Neural-network predictions for real and hypothetical materials.

With ML-HSE, we obtain for interstitial H in tungsten ditelluride (space group #194) (remark: further charges may be stable) a donor level (0/+) above E$_v$ of 1.00 eV. With ML-DD-RSH-CAM, we obtain for a Ca-on-Zn antisite in Ca$_2$ZnN$_2$ (space group #139) (remark: further charges may be stable) a donor level (0/+) above E$_v$ of 0.55 eV. With ML-r2SCAN with HSE06 band edges, we obtain for Cr on Cu's site in Cu2BeSiS4 (space group I-42m) (remark: further charges may be stable) a donor level (0/+) above E$_v$ of 0.94 eV. With ML-r2SCAN with HSE06 band edges, we obtain for a Eu-on-Ba substitution in double perovskite Ba$_2$ZnMoO$_6$ (remark: further charges may be stable) a donor level (0/+) above E$_v$ of 2.25 eV.